Learned estimates of DFT results for known or invented materials (not calculations).

MoRh3 on AlGaAs2(110)
functional: ML-DFT (r2SCAN)
interfacial energy γ: 0.6 J/m2

Y$_2$Zn$_3$Ga (C2/m), (1 0 0) face
functional: ML-DFT (r2SCAN)
workfunction: 3.5 eV